Machine-learning estimates, not calculations

## α-quartz SiO₂, Mg-Te pair (Mg_Si–Te_O)
ML-estimated HSE06 results
pair binding energy (Mg_Si (q = -2) + Te_O (q = 0) → (Mg_Si–Te_O) (q = -2), energy released on pairing): 0.84 eV